ML-r2SCAN+U predicts that Ba3InBi2Mo3O18 (space group Pm) (at 300 K) has an isotopically pure lattice thermal conductivity of 0.97 W/(m K).
ML-r2SCAN with HSE06 band edges gives H_i in InGa2N3 (space group No. 36) (remark: further charges may be stable) a transition level above valence band (+1/0) of 2.16 eV.